Machine-learning estimates, not calculations

compound; functional; remark; work of separation [J/m²]
Co2MnGa(110)/CaCrO4(101); surrogate r2SCAN+rVV10; this method failed a lab check: work of separation; 1.53
YCo5(10-10)/Sc2S3(001); surrogate r2SCAN+rVV10; this method failed a lab check: work of separation; 1.96
HfSi(001)/MgTe(10-10); surrogate r2SCAN+rVV10; this method failed a lab check: work of separation; 0.87
TaN(10-11) (P-6m2)/Pb2O3(10-1); surrogate r2SCAN+rVV10; this method failed a lab check: work of separation; 5.26
Pt2Si(100)/NiS(10-11); surrogate r2SCAN+rVV10; -; 1.68
Nb3Te(110)/Sn(110); surrogate r2SCAN+rVV10; -; 3.5
Cmc21 MoP2(111) on I41md NbP(103); surrogate r2SCAN+rVV10; -; 2.01
NbGa3(101)/TaSi2(10-10); surrogate r2SCAN+rVV10; -; 3.14
BiTi8O7(010)/ZrAl3(001); surrogate r2SCAN+rVV10; -; 2.04
Ca(110)/TiAl3(001); surrogate r2SCAN+rVV10; -; 1.69
AlNbO4(001)/Sr2NI(0001); surrogate r2SCAN+rVV10; -; 0.18
I4/mmm Y2BiO2(103) on Pnma MoO3(100); surrogate r2SCAN+rVV10; this method failed a lab check: work of separation; 1.32
Ag2F(10-10)/TiSb2(101); surrogate r2SCAN+rVV10; -; 1.69
VB(010)/Cd(10-11); surrogate r2SCAN+rVV10; -; 3.01
Cu2SnTe3(010)/LaLuO3(100); surrogate r2SCAN+rVV10; this method failed a lab check: work of separation; 0.94
TiSi2(001) (Cmcm)/fcc Co(100); surrogate r2SCAN+rVV10; -; 4.24
BeTe(111)B/Sr2NI(0001); surrogate r2SCAN+rVV10; -; 0.17
Nb(110)/Ag2BaS2(0001); surrogate r2SCAN+rVV10; this method failed a lab check: work of separation; 1.91
ZnIn2Se4(100)/Si(100); surrogate r2SCAN+rVV10; -; 1.42
MgBe2N2(10-11)/RuAs2(010); surrogate r2SCAN+rVV10; -; 0.7
Ba3V2O8(0001)/FeP2(001); surrogate r2SCAN+rVV10; -; 0.97
InS(100)/SrTiO3(100); surrogate r2SCAN+rVV10; -; 0.45
Sr2ZnN2(001)/CaS(100); surrogate r2SCAN+rVV10; -; 1.46
TaAs(103)/BaAgP(11-20); surrogate r2SCAN+rVV10; this method failed a lab check: work of separation; 1.25
NdRhO3(100)/Sr2Ge(001); surrogate r2SCAN+rVV10; -; 2.53
Fm-3m NaI(100) on P4/mbm KAlF4(001); surrogate r2SCAN+rVV10; -; 0.16
SnF3(110)/cubic GeTe(110); surrogate r2SCAN+rVV10; -; 0.34